Rough figures, taken from calculations and perturbed at random

4H-CSi (P63mc), substitutional Al impurity at the Si site neighboring a substitutional B impurity at the C site; approximate hybrid DFT (HSE06); binding energy (positive if they attract) (between neutral defects) 1.67 eV
monoclinic HfO2 (P21/c), substitutional Si impurity at the Hf site neighboring a substitutional Y impurity at the Hf site; approximate hybrid DFT (HSE06); binding energy (positive if they attract) (between neutral defects) 0.87 eV
monoclinic O2Zr, substitutional Ga impurity at the Zr site neighboring a substitutional Ti impurity at the Zr site; approximate hybrid DFT (HSE06); binding energy (positive if they attract) (Fermi level at mid-gap) 0.12 eV
wurtzite GaN (P63mc), substitutional B impurity at the Ga site neighboring a substitutional Li impurity at the Ga site; approximate hybrid DFT (HSE06) (remark: the host may rearrange around B_Ga–Li_Ga(+2)); binding energy (positive if they attract) (B_Ga(+1) + Li_Ga(+1) → B_Ga–Li_Ga(+2)) 1.1 eV